ZnCd2Te3 [Cmc21], Te on Cd's site, in the growth that favours it most; ML-r²SCAN+rVV10 with HSE06 band edges (remark: further charges may be stable); E_form at the VBM (q = +1): 1.09 eV
AgAlSe2 [P-42m], interstitial Ag, in the growth that favours it most; ML-r²SCAN+rVV10 with HSE06 band edges (remark: further charges may be stable); E_form at the VBM (q = +1): 0.10 eV
monoclinic BaAs2 (barium arsenide) [Cc], sulfur on the arsenic site (S_As), growth conditions giving the lowest defect formation energy; ML-r²SCAN with HSE06 band edges (remark: further charges may be stable); E_form at the VBM (q = +1): 1.01 eV
perovskite lanthanum rhodate, interstitial hydrogen atom (H_i), growth conditions giving the lowest defect formation energy; ML-r²SCAN with HSE06 band edges (remark: further charges may be stable); E_form at the VBM (q = +1): 0.17 eV
orthorhombic Sc2Se3 (scandium(III) selenide) [Fddd], rhodium on the scandium site (Rh_Sc), growth conditions giving the lowest defect formation energy; ML-r²SCAN with HSE06 band edges (remark: further charges may be stable); E_form at the VBM (q = +1): 0.87 eV
orthorhombic Cu2CdGeS4 (copper cadmium germanium sulfide) [Pmn2_1], interstitial hydrogen atom (H_i), growth conditions giving the lowest defect formation energy; ML-r²SCAN with HSE06 band edges (remark: further charges may be stable); E_form at the VBM (q = +1): 0.86 eV
orthorhombic ordered Sn0.75Si0.25O2 [Immm], oxygen self-interstitial (O_i), growth conditions giving the lowest defect formation energy; ML-r²SCAN with HSE06 band edges (remark: further charges may be stable); E_form at the VBM (q = +1): 2.72 eV
AgGa3As2Se2 [P-4m2], Sr on Ag's site, in the growth that favours it most; ML-r²SCAN with HSE06 band edges (remark: further charges may be stable); E_form at the VBM (q = +1): 0.99 eV
trigonal Ba2CaTe3 (barium calcium telluride) [P-3m1], fluorine on the tellurium site (F_Te), growth conditions giving the lowest defect formation energy; ML-r²SCAN+rVV10 with HSE06 band edges (remark: further charges may be stable); E_form at the VBM (q = +1): -0.72 eV
tetragonal ordered GaP0.75As0.25 [I-42m], arsenic self-interstitial (As_i), growth conditions giving the lowest defect formation energy; ML-r²SCAN+rVV10 with HSE06 band edges (remark: further charges may be stable); E_form at the VBM (q = +1): 3.03 eV
hexagonal TeSe [P6_3mc], oxygen on the selenium site (O_Se), growth conditions giving the lowest defect formation energy; ML-r²SCAN+rVV10 with HSE06 band edges (remark: further charges may be stable); E_form at the VBM (q = +1): 1.18 eV
MgZn7Se8 [F-43m], Al on Mg's site, in the growth that favours it most; ML-r²SCAN with HSE06 band edges (remark: further charges may be stable); E_form at the VBM (q = +1): -1.77 eV